Output of a DFT surrogate for real and hypothetical materials (not first-principles results).

crystal & symmetry & theory & interband ε2 (0.5 eV) \\
\hline
Y2PtCo & Fm-3m & ML-r2SCAN & 22.1 \\
YAg2SiSb & I4mm & ML-r2SCAN & 30.0 \\
V2Ni3Mg3 & Pmmm & ML-r2SCAN & 66 \\
Zr10Ni2S11N2 & Cm & ML-r2SCAN & 21.0 \\
Zr3Ni2In9 & Immm & ML-r2SCAN & 55 \\
Y10Mg8ZnAu & Cm & ML-r2SCAN & 69 \\
Sr2CaIr2 & Immm & ML-r2SCAN & 20.8 \\
HfZr5Ta2CrRe6 & I4/mmm & ML-r2SCAN & 66 \\
Ag4Pt3Zn & C2/m & ML-r2SCAN & 55 \\
Ti8Sn3PTe4 & R-3m & ML-r²SCAN+rVV10 & 44.8 \\
Nb5Pt4P4 & I4/m & ML-r2SCAN & 69 \\
Zr4CoRhCu2 & R-3m & ML-r2SCAN & 91 \\
V2Ni3Pd3 & Pmmm & ML-r2SCAN & 69 \\
Zr7Si16GePd16 & I4/mmm & ML-r2SCAN & 59 \\
TbPdSb2 & P2/m & ML-r2SCAN & 78 \\
CaZn2Si2 & P4/nmm & ML-r2SCAN & 20.2 \\
PtMoIn4 & I4/mcm & ML-r2SCAN & 50 \\
Hf3NiSe3S4 & C2/m & ML-r²SCAN+rVV10 & 4.19 \\
Ce3SnPo3Te4Rh4 & Cmmm & ML-r2SCAN & 29.8 \\
Ba2Au3Sn & Imm2 & ML-r2SCAN & 36.2 \\
ZrAu2Pd & P4/mmm & ML-r2SCAN & 37.1 \\
Hf3NbNi2Rh2Au9 & Amm2 & ML-r2SCAN & 54 \\
Ta9VCr3Au12 & R3m & ML-r2SCAN & 71 \\
V3Cr2Ga3 & C2/m & ML-r2SCAN & 35.9 \\
Sr2LaCo9 & R-3m & ML-r2SCAN & 66 \\
LaNiFe2 & Cmcm & ML-r2SCAN & 65 \\
NiIr6Si4 & P-6m2 & ML-r2SCAN & 50 \\
YHfMg2ZrBr & P4/nmm & ML-r2SCAN & 35.4 \\
BaRhIn4 & Pmma & ML-r2SCAN & 22.6 \\
Au4SnC2Se & P-6m2 & ML-r2SCAN & 29.5 \\
ZnGaFePdAu2 & P3m1 & ML-r2SCAN & 84 \\
Sc3Ag2Au & C2/c & ML-r2SCAN & 84 \\